Surrogate-model predictions

With ML-estimated r²SCAN+rVV10, we obtain for Zn(0001) on a zinc blende-structured BN(110) substrate (remark: this method failed its lab check) a reversible work per unit area to separate the interface into two free surfaces of 0.6 J/m².

With ML-estimated r²SCAN+rVV10, we obtain for I4/mmm Bi2O2Te(103) on R-3m KErTe2(0001) a work per unit area to separate the interface into two free surfaces of 0.3 J/m².

With ML-estimated r²SCAN+rVV10, we obtain for LaAsTe(101) grown on AuBr(001) a work per unit area to separate the interface into two free surfaces of 0.3 J/m².

Calculations on La$_{2}$BiO$_{2}$(101) grown on δ-NbN(100) with ML-estimated r²SCAN+rVV10 yield a work per unit area to separate the interface into two free surfaces of 1 J/m².

Calculations on PtSe$_{2}$(0001) grown on BaHBr(001) with ML-estimated r²SCAN+rVV10 (remark: this method failed a lab check: work of separation) yield a work per unit area to separate the interface into two free surfaces of 0.3 J/m².

Calculations on TmAu(110) grown on CuAu$_{3}$(110) with ML-estimated r²SCAN+rVV10 yield a work per unit area to separate the interface into two free surfaces of 3 J/m².

With ML-estimated r²SCAN+rVV10, we obtain for B$_{13}$C$_{2}$(0001) grown on BiNbO$_{4}$(010) (remark: this method failed a lab check: work of separation) a work per unit area to separate the interface into two free surfaces of 1.6 J/m².

With ML-estimated r²SCAN+rVV10, we obtain for Ta(110) grown on Co$_{2}$FeAl(100) a work per unit area to separate the interface into two free surfaces of 5.6 J/m².

With ML-estimated r²SCAN+rVV10, we obtain for Sn(100) grown on K(111) a work per unit area to separate the interface into two free surfaces of 0.7 J/m².

With ML-estimated r²SCAN+rVV10, we obtain for Fm-3m LaS(100) on P21/c Bi2O3(010) (remark: this method failed a lab check: work of separation) a work per unit area to separate the interface into two free surfaces of 0.8 J/m².

Calculations on Cmcm TiSi2(010) on Fm-3m Co(110) with ML-estimated r²SCAN+rVV10 yield a work per unit area to separate the interface into two free surfaces of 5 J/m².

With ML-estimated r²SCAN+rVV10, we obtain for PtSb(10$\bar{1}$0) grown on Zn(0001) a work per unit area to separate the interface into two free surfaces of 1.2 J/m².